Estimated by a model fitted to DFT

According to surrogate r²SCAN+rVV10, C2/m MnPS3(001) on P63mc AlN(10-10) has a work of interfacial separation of 0.65 J/m2. At the surrogate r²SCAN+rVV10 level, a P3̄m1 Sc₂C(011̄1)/P6₃/mmc Ti₂GaN(0001) stack shows a work of interfacial separation of 3.38 J/m2. At the surrogate r²SCAN+rVV10 level, a Fm3̄m Cu(110)/P6₃mc MgTe(112̄0) stack (remark: this method failed a lab check: work of separation) shows a work of interfacial separation of 1.21 J/m2. According to surrogate r²SCAN+rVV10, an I4/mmm Gd₂BiO₂(101)/I4/mmm TiGa₃(001) stack has a work of interfacial separation of 1.71 J/m2. According to surrogate r²SCAN+rVV10, Pt(111) on SiO2(100) (rutile structure) (remark: this method failed a lab check: a work of adhesion's change between two substrates) has a work of separation (WoS) of 0.4 J/m2. At the surrogate r²SCAN+rVV10 level, a R3̄m MoB₂(101̄1)/Pnma PtSi(100) stack shows a work of interfacial separation of 3.76 J/m2. According to surrogate r²SCAN+rVV10, P6222 NbSi2(10-10) on Pnma PdSi(111) has a work of interfacial separation of 3.01 J/m2. At the surrogate r²SCAN+rVV10 level, a Fm3̄m Au(100)/F4̄3m BeTe(100) stack (remark: this method failed a lab check: work of separation) shows a work of interfacial separation of 1.37 J/m2. According to surrogate r²SCAN+rVV10, Pm-3m Ba3SnO(110) on Fm-3m NiSi2(110) has a work of interfacial separation of 1.22 J/m2. At the surrogate r²SCAN+rVV10 level, a P6₃/mmc NiSb(0001)/Cmcm TlI(010) stack (remark: this method failed a lab check: work of separation) shows a work of interfacial separation of 1.17 J/m2. According to surrogate r²SCAN+rVV10, a Fd3̄m Bi₂Ru₂O₇(100)/Fm3̄m LaSb(100) stack has a work of interfacial separation of 1.7 J/m2. At the surrogate r²SCAN+rVV10 level, a Fm3̄m PaN(111)/P2₁2₁2₁ GeF₂(101) stack (remark: this method failed a lab check: work of separation) shows a work of interfacial separation of 3.11 J/m2. According to surrogate r²SCAN+rVV10, I4/mcm CoSn2(100) on Cmcm FeAl6(001) has a work of interfacial separation of 2.14 J/m2. At the surrogate r²SCAN+rVV10 level, a Cmcm YGe₃(010)/Fd3̄m ZrMo₂(111) stack shows a work of interfacial separation of 4.41 J/m2. At the surrogate r²SCAN+rVV10 level, a Pnma Sr₂Ge(100)/I4̄2d CuBS₂(101) stack shows a work of interfacial separation of 1.82 J/m2. According to surrogate r²SCAN+rVV10, a Pm3̄m LaPb₃(100)/R3̄m PtTe(0001) stack has a work of interfacial separation of 1.28 J/m2. At the surrogate r²SCAN+rVV10 level, a Pmc2₁ AlGaN₂(100) [wurtzite (11-20)]/I4/mmm Ba₄Sb₂O(001) stack shows a work of interfacial separation of 1.03 J/m2. At the surrogate r²SCAN+rVV10 level, a Cmcm CaSO₄(100)/F4̄3m HfPdSn(110) stack shows a work of interfacial separation of 1.2 J/m2. At the surrogate r²SCAN+rVV10 level, a P6/mmm NbB₂(0001)/C2/c Y₂MoO₆(110) stack (remark: this method failed a lab check: work of separation) shows a work of interfacial separation of 2.11 J/m2. According to surrogate r²SCAN+rVV10, P63/mmc Ti2AlN(0001) on Fd-3m Fe3O4(111) has a work of interfacial separation of 4.26 J/m2. According to surrogate r²SCAN+rVV10, a P6̄m2 MoP(0001)/R3̄ YI₃(0001) stack (remark: this method failed a lab check: work of separation) has a work of interfacial separation of 0.73 J/m2. According to surrogate r²SCAN+rVV10, a Fm3̄m NbN(100)/P6₃/mmc La(0001) stack has a work of interfacial separation of 2.35 J/m2. At the surrogate r²SCAN+rVV10 level, a Fm3̄m TiN(100)/Pm3̄n Nb₃Te(100) stack shows a work of interfacial separation of 1.96 J/m2. According to surrogate r²SCAN+rVV10, Pm-3m LuPd(111) on P6222 TaGe2(10-11) has a work of interfacial separation of 3.01 J/m2. At the surrogate r²SCAN+rVV10 level, an Im3̄m Li(100)/Fm3̄m YN(100) stack (remark: this method failed a lab check: work of separation) shows a work of interfacial separation of 1.31 J/m2. At the surrogate r²SCAN+rVV10 level, a Pnnm RuP₂(010)/Fd3̄m Si(111) stack shows a work of interfacial separation of 2.36 J/m2. According to surrogate r²SCAN+rVV10, a R3̄m NaRhO₂(0001)/R3̄m B₆P(0001) stack has a work of interfacial separation of 0.93 J/m2. According to surrogate r²SCAN+rVV10, a Pm3̄m PdCu₃(111)/R3̄m Sb₂Te₃(0001) stack (remark: this method failed a lab check: work of separation) has a work of interfacial separation of 1.16 J/m2. At the surrogate r²SCAN+rVV10 level, P63/mmc YCuO2(11-22) on C2/m Ga2O3(100) shows a work of interfacial separation of 1.1 J/m2. According to surrogate r²SCAN+rVV10, P63/mmc Zr2InN(10-10) on Cmce KO(110) (remark: this method failed a lab check: work of separation) has a work of interfacial separation of 0.36 J/m2. At the surrogate r²SCAN+rVV10 level, a P6̄m2 MoC(112̄0)/Fm3̄m Cu(111) stack shows a work of interfacial separation of 3.33 J/m2. At the surrogate r²SCAN+rVV10 level, an AgMg(110)/Ni₂B(112) stack (remark: this method has passed no lab check, and failed one on pairs that react) shows a work of separation (WoS) of 2.97 J/m2.